# Predictions of a model fitted to DFT for materials that may not exist

Crystal  Symmetry  System  Theory  Remark  Result
BL PbF4  -  -  ML-r2SCAN+rVV10  this method failed a lab check  interlayer separation energy 0.437 J/m2
rhombohedral AsSc4Se3  No. 166  -  ML-r2SCAN  -  bulk modulus 87 GPa
orthorhombic Nb2Se8Sn3  No. 55  -  ML-r2SCAN  -  ε(0) 21.4
BL MnTe2  -  -  ML-r2SCAN+rVV10  this method failed a lab check  interlayer separation energy 0.384 J/m2
tetragonal ordered In0.5Al0.5P  No. 122  interstitial H atom (H_{i}), growth conditions giving the lowest defect formation energy  ML-r2SCAN with HSE06 band edges  further charges may be stable  formation energy (EF = Eg/2) 1.92 eV
orthorhombic HgMg2Se2Te  No. 36  -  ML-HSE06  -  ion-clamped dielectric constant 5.67
tetragonal Bi2OS2(001) on top of orthorhombic Sr3Sn2O7(100)  -  -  ML-r2SCAN+rVV10 with HSE06 band edges  -  VBM of Bi2OS2 relative to Sr3Sn2O7 1.41 eV
Fe(110) on W2B(101)  -  -  ML-r2SCAN+rVV10  this method failed a lab check  work of separation (WoS) 5.02 J/m2
RaCo5Bi2IrO13  P-421m  -  ML-r2SCAN+U  -  ΔHf -1.38 eV atom⁻¹
orthorhombic MgO4S  No. 63  F substitutional on O (F_{O}), growth conditions giving the lowest defect formation energy  ML-r2SCAN with HSE06 band edges  further charges may be stable  formation energy (EF = Eg/2) 1.67 eV
a-Ni–Si–Te–S (18 at.% Ni, 33 at.% Si, 22 at.% Te and 27 at.% S)  -  -  ML-r2SCAN+rVV10  a learned potential made the glass  elastic modulus 29.1 GPa
AlxGa1−xN (x = 0.75)/InxGa1−xN (x = 0.125) on Al0.5625Ga0.4375N(0001)  -  -  ML-HSE06 with spin–orbit coupling  this method failed a lab check  CBM of In0.125Ga0.875N relative to Al0.75Ga0.25N -1.33 eV
tetragonal Ca15O32Ru  No. 139  -  ML-r2SCAN  -  ΔHf -1.97 eV atom⁻¹
tetragonal MgNb4O24Sc8V3  No. 83  neutral vacant O site (Va_{O}), O-rich  ML-r2SCAN  -  ΔEf 6.06 eV
hexagonal Ba(FeO2)2·H2O  No. 170  -  ML-r2SCAN  -  me* 11.8 m0
bcc Nb(110) contact on monoclinic ScAl3N4(010) [wurtzite (11-20)]  -  -  ML-r2SCAN+rVV10 with HSE06 band edges  this method failed a lab check  φBn 1.97 eV
cubic CaSe(100) on top of cubic LiBr(100)  -  -  ML-r2SCAN+rVV10 with HSE06 band edges  -  VBM of CaSe relative to LiBr 1.80 eV
Sc7C5  C2/m  (013) surface  ML-r2SCAN  -  WF 3.35 eV
Zr3Cu4Si2 on AlAs(001)  -  -  ML-r2SCAN with HSE06 band edges  this method failed a lab check  φBn 0.73 eV
BaPbSeSO6  P-1  -  ML-r2SCAN  -  high-frequency dielectric constant ε∞ (r2SCAN) 3.28
monoclinic Cu2In2STe3  No. 5  Zn substitutional on In (Zn_{In})  ML-DD-RSH-CAM  further charges may be stable  (-/0) acceptor level above the valence band 0.02 eV
a-LuCaTiOx (Lu:Ca:Ti = 74:13:13)  -  -  ML-r2SCAN+rVV10  a learned potential made the glass  elastic modulus 113 GPa
Sr2DyNbO6  Cmme  -  ML-r2SCAN  -  hole effective mass mh* 2.44 m0
Cu2CdGeTe4  I-42m  N on Te's site, in the growth that favours it most  ML-r2SCAN+rVV10 with HSE06 band edges  further charges may be stable  formation energy (EF = Eg/2) 2.81 eV
La8Zr4Co2Ir2Ru3  Pmm2  -  ML-r2SCAN  -  bare plasma frequency ωpl 2.44 eV
hexagonal CuGaHf  No. 189  neutral vacant Cu site (Va_{Cu}), Cu-rich  ML-r2SCAN  -  ΔEf 1.57 eV
NbSr/amorphous ZrO2 interface  -  -  ML-r2SCAN  a learned potential made the glass; this method failed a lab check  WF_eff 3.54 eV
monoclinic Ac2C3N6  No. 12  (100) facet, from the bulk band edges  ML-HSE06  -  E_vac − E_VBM 5.81 eV
trigonal MoSe2Te2W  No. 156  -  ML-r2SCAN+rVV10  -  predicted E_gap 0.38 eV
monoclinic CdO4Rb2Zn2  No. 12  (20-1) facet, from the bulk band edges  ML-r2SCAN  -  E_vac − E_VBM 3.56 eV
amorphous phosphorus niobium oxide (P0.81Nb0.19O2.5)  -  -  ML-r2SCAN  a learned potential made the glass  low-frequency dielectric constant 8.2
tetragonal Hf4N5Zn  No. 87  (001) facet  ML-r2SCAN  -  F adsorption energy (r2SCAN) -2.54 eV